At the ML-r²SCAN+rVV10 level, amorphous Zn0.65Ta0.35O1.525 (remark: a learned potential made the glass) shows a formation energy per atom of -2.3 eV/atom. At the ML-r²SCAN+rVV10 level, amorphous Ba0.72Sn0.19La0.09O1.235 (remark: a learned potential made the glass) shows a formation energy per atom of -2.8 eV/atom. According to ML-r²SCAN+rVV10, amorphous Al41Ge29Ca23Zr7 oxide (remark: a learned potential made the glass) has a formation energy per atom of -2.8 eV/atom. At the ML-r²SCAN+rVV10 level, amorphous S77Ta13Hf6Si4 oxide (remark: a learned potential made the glass) shows a formation energy per atom of -2.0 eV/atom.